The following values are all machine-learning estimates of the named functional's results, rather than calculations or measurements. Some random noise has been added.

According to estimated r2SCAN, the relaxed separation work (lower of the values for leaving the impurity on the film or on the substrate) for Pd(001) bonded to W-ended W2B(001) (CuAl2 structure) with an amount of Mg equivalent to 1/3 ML in between (remark: not checked against measurements) equals about 4.11 J/m².
For Se on the S sublattice paired with Cl substituting for S at nearest-neighbour distance in monolayer MoS2, the neutral complex binding energy expected from estimated HSE06 is 0.7 eV.
Question: For a pair of adjacent defects in silicon comprising interstitial Na and an interstitial H atom, what is the defect binding energy (pair and separate parts all uncharged, positive means bound) in estimated HSE06? Answer: about 1.1 eV.
In the case of Pt3Sn(111) in contact with Y2Si2O7(110) (thortveitite structure) across an interface containing S at 5.0 atoms per nm² (remark: this method failed a lab check: a work of adhesion's change between two substrates), the interfacial work of separation from estimated r2SCAN+rVV10 is about 0.7 J/m².
Estimated HSE06 binding energy (cost of moving the two defects far apart, all species neutral) for the Hf_Ge substitutional defect in the first coordination shell of a single Zn interstitial in germanium: about 1.07 eV.
What does estimated r2SCAN give for the segregation energy (minimum dopant energy over interface sites minus its energy within the semiconductor) of the Pd_i defect at the interface of YSi on Ge(110) (remark: an idealized interface)? -2.1 eV.
Entry for a film of W(110) on wurtzite-type ZnO(10-10) with 8.0 atoms/nm² of Al at the interface (remark: this method failed a lab check: a work of adhesion's change between two substrates): estimated r2SCAN+rVV10 relaxed work of separation (cost per unit area of detaching the film, with the impurity on the more favourable face) = 2.43 J/m2.
Note on a complex of a single Sb atom replacing Si and Ca substituting for Ge at nearest-neighbour separation in SiGe (F-43m): pair stabilization energy (energy saved by combining two neutral defects into a neutral complex) with estimated HSE06 is about 1.9 eV.
Estimated r2SCAN | interstitial Pt placed at the Sn-on-SiGe(001) interface (remark: an idealized interface) | best-site segregation energy | -1.60 eV
Estimated neutral binding energy (referenced to the two isolated neutral defects, positive if pairing is favoured) for Se on the Si sublattice and interstitial Au on neighbouring sites in SiGe, ordered as zinc blende (the real alloy is random) (estimated HSE06): 1.5 eV.
The relaxed film-substrate work of separation for an interface holding a sheet density of 5.7e14 H atoms per cm² between Pb(001) and molybdenum disilicide-type WSi2(110) (remark: this method has passed no lab check, and failed one on pairs that react), according to estimated r2SCAN+rVV10, is 1.0 J/m².
The estimated HSE06 number for the binding energy (neutral pair relative to its separate neutral parts, positive if bound) of Fe at a site normally held by Si and one O atom in place of a host Ge atom in adjacent positions in the SiGe lattice is 1.87 eV.
Within the estimated r2SCAN+rVV10 approximation, the work of separation after relaxation for Pt3Sn(111) on MgF2(101) (rutile structure) with a sheet density of 9.8e14 Zr atoms per cm² where the two meet (remark: this method failed a lab check: a work of adhesion's change between two substrates) takes the value 1.4 J/m2.
In this work, the binding energy (cost of moving the two defects far apart, all species neutral) for Co at an interstitial site immediately neighbouring the Si-on-O substitution in rhombohedral LaAlO3 at the estimated HSE06 level is about 3.6 eV.
Checked the estimated HSE06 neutral binding energy (referenced to the two isolated neutral defects, positive if pairing is favoured) for Na occupying one Ge site and the Hf_i defect on neighbouring sites in Ge (Fd-3m) and got about 2.66 eV.
